Estimated by a model fitted to DFT

ML-predicted r2SCAN+rVV10 predicts that rhombohedral Sb(01-15) on a cubic LaRh2(110) substrate has a W_sep of 2.43 J/m². ML-predicted r2SCAN+rVV10 gives hexagonal Pt2B(0001) on a cubic CdSe(100) substrate (remark: this method failed a lab check: work of separation) a W_sep of 1.85 J/m². ML-predicted r2SCAN+rVV10 predicts that triclinic HfZrO4(001) [baddeleyite (001)] on a tetragonal Ba2OTe(001) substrate has a W_sep of 0.88 J/m². ML-predicted r2SCAN+rVV10 predicts that cubic YZn(111) on a hexagonal Pt2B(10-10) substrate has a W_sep of 3.8 J/m². ML-predicted r2SCAN+rVV10 predicts that cubic YPt3(100) on a cubic DyNiSb(100) substrate (remark: this method failed a lab check: work of separation) has a W_sep of 3.39 J/m². ML-predicted r2SCAN+rVV10 gives TiN(001) on BaO(001) (rock salt structure) (remark: this method failed a lab check: a work of adhesion's change between two substrates) a W_sep of 0.79 J/m². ML-predicted r2SCAN+rVV10 gives hexagonal NiSb(10-11) on a cubic CoCr2O4(100) substrate (remark: this method failed a lab check: work of separation) a W_sep of 1.83 J/m². ML-predicted r2SCAN+rVV10 gives cubic MgPd(100) on a cubic Ti3InN(100) substrate a W_sep of 3.14 J/m². ML-predicted r2SCAN+rVV10 predicts that tetragonal In(001) on a tetragonal TaRu(110) substrate has a W_sep of 2.76 J/m². ML-predicted r2SCAN+rVV10 gives rhombohedral Ni3S2(10-11) on a cubic CsCl(100) substrate (remark: this method failed a lab check: work of separation) a W_sep of 0.62 J/m². ML-predicted r2SCAN+rVV10 gives tetragonal TiAl(101) on a rhombohedral Zr3O(10-11) substrate a W_sep of 2.93 J/m². ML-predicted r2SCAN+rVV10 predicts that Pnma Pt3Ge2(100) on I4/m Hf5Te4(100) has a W_sep of 1.75 J/m². ML-predicted r2SCAN+rVV10 predicts that orthorhombic Pd7Se4(010) on a tetragonal BaHCl(101) substrate (remark: this method failed a lab check: work of separation) has a W_sep of 0.88 J/m². ML-predicted r2SCAN+rVV10 gives cubic TiC(100) on an orthorhombic YCuS2(100) substrate (remark: this method failed a lab check: work of separation) a W_sep of 0.62 J/m². ML-predicted r2SCAN+rVV10 predicts that cubic Al(110) on a monoclinic Bi2In4S9(100) substrate (remark: this method failed a lab check: work of separation) has a W_sep of 0.68 J/m². ML-predicted r2SCAN+rVV10 gives Pm-3m LuMg(111) on Pmmn Cu3Sn(100) a W_sep of 2.49 J/m². ML-predicted r2SCAN+rVV10 gives orthorhombic GdScO3(100) on an orthorhombic Bi2GeO5(100) substrate a W_sep of 2.1 J/m². ML-predicted r2SCAN+rVV10 gives tetragonal Nb5Se4(110) on a cubic TiC(100) substrate a W_sep of 1.2 J/m². ML-predicted r2SCAN+rVV10 gives rhombohedral PdCoO2(0001) on an orthorhombic P2O5(100) substrate (remark: this method failed a lab check: work of separation) a W_sep of 0.77 J/m². ML-predicted r2SCAN+rVV10 gives orthorhombic Pt2Ge3(100) on a tetragonal MoB(001) substrate a W_sep of 2.87 J/m². ML-predicted r2SCAN+rVV10 gives rhombohedral Ni3C(10-14) on a SiC(100) (F-43m) substrate (remark: this method failed a lab check: work of separation) a W_sep of 5.47 J/m². ML-predicted r2SCAN+rVV10 gives orthorhombic Y3GaO6(110) on an orthorhombic Au2O3(010) substrate a W_sep of 1.96 J/m². ML-predicted r2SCAN+rVV10 gives hexagonal Dy(10-10) on an orthorhombic CrB4(101) substrate a W_sep of 3.73 J/m². ML-predicted r2SCAN+rVV10 predicts that cubic TmIn3(111) on an orthorhombic Cu2SnTe3(101) substrate has a W_sep of 1.04 J/m². ML-predicted r2SCAN+rVV10 gives P21/m Ir4Si5(001) on Fm-3m TiN(100) a W_sep of 2.13 J/m². ML-predicted r2SCAN+rVV10 gives tetragonal NbAs(001) on a tetragonal VNi3(001) substrate a W_sep of 5.04 J/m². ML-predicted r2SCAN+rVV10 predicts that Pm-3m TiRe(100) on R-3m Ba3Nb2O8(01-12) (remark: this method failed a lab check: work of separation) has a W_sep of 1.3 J/m². ML-predicted r2SCAN+rVV10 gives monoclinic MoO2(010) on a hexagonal AlN(11-20) substrate (remark: this method failed a lab check: work of separation) a W_sep of 1.93 J/m². ML-predicted r2SCAN+rVV10 gives CuPd(110) on Sn-ended SrSnO3(010) (orthorhombic perovskite structure) (remark: this method failed a lab check: a work of adhesion's change between two substrates) a W_sep of 1.76 J/m². ML-predicted r2SCAN+rVV10 predicts that hexagonal AlN(10-10) on an orthorhombic YAlO3(110) substrate has a W_sep of 2.6 J/m². ML-predicted r2SCAN+rVV10 gives cubic CoSi(111) on a rhombohedral CsICl2(01-12) substrate (remark: this method failed a lab check: work of separation) a W_sep of 1.3 J/m². ML-predicted r2SCAN+rVV10 predicts that the interface between Rh(111) and NbC(001) (remark: this method has passed no lab check, and failed one on pairs that react) has a W_sep of 3.64 J/m².